Estimates from a network trained on simulations for possibly hypothetical materials

Formula; Symmetry; System; Functional; Result
calcium nickel platinum carbide Ca₃NiPt₂C₃; P3̄m1; -; ML-r²SCAN; average interband contribution to Im(ε) in the 800–2500 nm range 14.3
manganese niobium oxide Mn₄Nb₂O₉; Cc; -; ML-r²SCAN+U; ΔE to next CB (same spin) 0.02 eV
Er-Mg-Au compound Er₂Mg₂Au; I4/mmm; -; ML-r²SCAN; reflectance at 650 nm 64.2 %
Hf-Rh-Zn compound HfRh₂Zn₆; C2/m; -; ML-r²SCAN; estimated SOC-corrected band gap 0.00 eV
Se₁₄H₁₁NO₄; P4₂/nmc; -; ML-r²SCAN+rVV10; splitting of the top two valence bands 0.001 eV
strontium manganese titanium oxide Sr₂MnTiO₆; P2₁; -; ML-r²SCAN+U; ΔE to next CB (same spin) 0.06 eV
barium manganese phosphide BaMn₂P₂; P3̄m1; neutral phosphorus monovacancy (V_P), under phosphorus-rich conditions; ML-r²SCAN+rVV10; energy of formation with atoms fixed at their unrelaxed positions 3.88 eV
C₁₈H₁₈BBrO; P1̄; -; ML-r²SCAN with spin–orbit coupling; electronic band gap at the r2SCAN+SOC level 3.20 eV
divanadium phosphide; Pbcn; -; ML-r²SCAN; bulk modulus of elasticity 219 GPa
tantalum molybdenum sulfide Ta₂MoS₆; C222; -; ML-r²SCAN+rVV10; imaginary permittivity ε″ at 633 nm 3.3
RbCs₂B₆O₁₀Br; Pnma; -; ML-HSE06; estimated direct band gap with SOC 6.18 eV
CaNi(CS3)2; R-3; -; ML-r²SCAN+U; largest spin magnetic moment in an atom-centered sphere 1.56 μ_B